Formula & Functional & Remark & Work of separation per unit area [J m-2] \\
\hline
P6222 TaGe2(10-11) on Pnma Sr2Si(001) & ML-r2SCAN+rVV10 & this method failed a lab check & 1.7 \\
P42/nmc Zn3P2(100) on P-3m1 Ge2As2Te5(0001) & ML-r2SCAN+rVV10 & this method failed a lab check & 0.4 \\
NiSi(001) [Pnma] deposited on ZrC(100) [Fm-3m], fit 2 & ML-r2SCAN+rVV10 & this method failed a lab check & 2.7 \\
PdSb$_{2}$(100) [Pa-3] deposited on SrRuO$_{3}$(010) [Pnma] & ML-r2SCAN+rVV10 & this method failed a lab check & 1.5 \\